These notes report only estimates from a machine-learned model of what the named methods would give, not calculations or measurements. Some random noise has been added.

Surrogate r2SCAN puts the segregation energy (best interface site versus semiconductor bulk, negative values favour pile-up) for a single Sc interstitial at the boundary between SiGe(001) and a film of amorphous La0.6Sc0.4O1.5 (remark: an idealized interface; a learned potential made the glass) at -2.9 eV.
For a system consisting of an extra Sc atom between lattice sites at the interface that Ge(111) forms with VSi2 (remark: an idealized interface), the surrogate r2SCAN best-site segregation energy (interface minus semiconductor interior) is -1.3 eV.
The short answer is that the surrogate r2SCAN bulk-to-interface segregation energy for amorphous SrO on SiGe(001) with the In_Si substitutional defect at the interface (remark: an idealized interface; a learned potential made the glass) is -0.1 eV.
For one Ru atom in an interstitial position at the interface of SiGe(001) with an overlayer of NbIr (remark: an idealized interface), the surrogate r2SCAN minimum segregation energy (interface minus semiconductor interior, at the most favourable site) is -2.64 eV.
The entry for an interface between W5Si3 (W5Si3 type) and Si(111) containing a single Hf interstitial (remark: an idealized interface) records the surrogate r2SCAN segregation energy as -3.14 eV.
Result for Be on a host lattice site sitting between the YC2 (relaxed from COD 1532420) film and the Si(110) surface (remark: an idealized interface), surrogate r2SCAN level, energy of segregation (dopant at the optimal interface site minus dopant in the semiconductor): about -2.4 eV.
If surrogate r2SCAN is used for one Al atom in an interstitial position at the interface that Si(001) forms with Pt (fcc) (remark: an idealized interface), the resulting bulk-to-interface segregation energy is -4.2 eV.
Surrogate r2SCAN | substitutional In on the Si site at the junction of YGe and Si(001) (remark: an idealized interface) | best-site segregation energy (interface minus semiconductor interior) | -1.5 eV
Method: surrogate r2SCAN; property: segregation energy (negative when the best interface site is more stable than a site inside the semiconductor); structure: substitutional Se at the boundary between Ge(110) and a film of Tl (remark: an idealized interface); value: -2.3 eV.
For a substitutional As atom at the junction of EuSi2 and Si(001) (remark: an idealized interface), the solute segregation energy (energy with the dopant at its preferred interface site less that with it in the semiconductor) expected from surrogate r2SCAN is -1.5 eV.
Applied to a single Pt interstitial in the interfacial region of Sb (arsenic type)/Ge(001) (remark: an idealized interface), surrogate r2SCAN gives the segregation energy (best interface site versus semiconductor bulk, negative values favour pile-up) as -2.0 eV.
For the Cu_i defect at the interface between amorphous Al0.6Nd0.4O1.5 and Si(001) (remark: an idealized interface; a learned potential made the glass), the dopant segregation energy expected from surrogate r2SCAN is 0.1 eV.
For the segregation energy (final minus initial energy as the dopant leaves the semiconductor interior for the best interface site) for Sn substituting for Si at the buried interface of Ti3Pt5 (relaxed from COD 1522192)-covered Si(110) (remark: an idealized interface), the surrogate r2SCAN value is -0.2 eV.
For the minimum segregation energy (interface minus semiconductor interior, at the most favourable site) of Be on the Si sublattice placed at the Ni-on-Si(001) interface (remark: an idealized interface), surrogate r2SCAN yields -2.24 eV.
